Rough figures, taken from calculations and perturbed at random

We ran approximate DFT-HSE06 on Al on Hf's site next to Ti on Hf's site in HfO2 [Pca21] (remark: Al_Hf–Ti_Hf(-8) may not be converged; some electrons of Al_Hf–Ti_Hf(-8) may be the host's own) and found that its binding energy for (Al_Hf-Ti_Hf)[8-] from Al_Hf[-] + Ti_Hf[2-] + 5 e⁻ (isolated defects minus complex) is -0.01 eV.
We ran approximate DFT-HSE06 on a C_Si-As_Si pair in 4H-SiC and found that its binding energy for (As_Si-C_Si)[+] from As_Si[+] + C_Si[0] (isolated defects minus complex) is 0.66 eV.
We ran approximate DFT-HSE06 on the Ti_Hf defect in HfZrO₄ (hafnium zirconium oxide) [Pc] (an ordered alloy) and found that its charge-state transition level (0/-) under the CBM is 1.84 eV.
We ran approximate DFT-HSE06 on a Si_Ga-Li_Ga pair in monoclinic Ga₂O₃ and found that its charge-state transition level (+/0) referenced to the VBM is 0.57 eV.
We ran approximate DFT-r2SCAN on W hopping between interstitial positions in monoclinic ZrO₂ [P2₁/c] (+6 charge state) (remark: r2SCAN's barrier changed by -0.81 eV from the smaller supercell to the larger, so it may not be converged in the cell's size; The r2SCAN search in 96 sites also met a path whose top is at only about 2.0 eV) and found that its migration barrier along [1 0 1] is 2.1 eV.
We ran approximate DFT-HSE06 on a Mg_Ga-Fe_Ga pair in wurtzite GaN [P6₃mc] and found that its charge-state transition level (0/-) referenced to the VBM is 0.57 eV.
We ran approximate DFT-HSE06 on an O_N-B_Al pair in wurtzite AlN [P6₃mc] and found that its binding energy for (B_Al-O_N)[+] from B_Al[0] + O_N[+] (isolated defects minus complex) is 1 eV.